# Learned estimates of DFT results for known or invented materials

With ML-r2SCAN+rVV10 with HSE06 band edges, we obtain for the Cmc2₁ HfGeTe₄(010)/F4̄3m InSb(110) interface a valence-band offset (HfGeTe₄ minus InSb) of -0.1 eV.